Approximate values: calculated results with some random noise added.

The approximate r2SCAN with HSE06 band edges result for the hole Schottky barrier of β-Ga$_2$O$_3$ (100) contacted by CoSi$_2$ (remark: this method failed its lab check) is about 3.6 eV.
Approximate r2SCAN with HSE06 band edges hole Schottky barrier for TaIr on AlGaN2(000-1) (remark: this method failed its lab check): 2.57 eV.
We consider cubic ZnS (110) covered by trigonal Ta$_2$N (10$\bar{1}$0) (remark: this method failed a lab check: a barrier's change between two metals on one substrate), for which the approximate r2SCAN+rVV10 with HSE06 band edges hole Schottky barrier is about 2.67 eV.
The value we adopt for the approximate r2SCAN+rVV10 with HSE06 band edges hole Schottky barrier of Im-3m Nb(110) on I4/mmm Bi2O2Se(101) (remark: this method failed a lab check: a barrier's change between two metals on one substrate) is about 1.7 eV.
The hole Schottky barrier obtained with approximate r2SCAN with HSE06 band edges for the crystalline Ru$_3$Hf–ZrO$_2$ interface (remark: a learned potential made the glass; doubtful) is about 3.58 eV.
Result for monoclinic Y$_2$SiO$_5$ (10$\bar{1}$) covered by orthorhombic BaAg$_2$ (011) (remark: this method failed a lab check: a barrier's change between two metals on one substrate), approximate r2SCAN+rVV10 with HSE06 band edges level, hole Schottky barrier: 5.16 eV.
With exchange and correlation described by approximate r2SCAN+rVV10 with HSE06 band edges, the hole Schottky barrier for monoclinic HfO$_2$ (10$\bar{1}$) covered by cubic Pt (100) (remark: this method failed a lab check: a barrier's change between two metals on one substrate) is about 2.45 eV.
What does approximate r2SCAN+rVV10 with HSE06 band edges give for the hole Schottky barrier of trigonal Te (10$\bar{1}$0) covered by tetragonal Nb$_3$Si$_2$ (111) (remark: this method failed a lab check: a barrier's change between two metals on one substrate)? about -0.44 eV.
